Estimated by a model fitted to DFT

surrogate HSE06 predicts that the first-neighbour pair formed by S on the O sublattice and a single Na atom replacing Hf in monoclinic HfO2 (P21/c) (remark: shallow levels aren't counted) has a location of ε(-1/-3) above the valence band edge of 2.96 eV.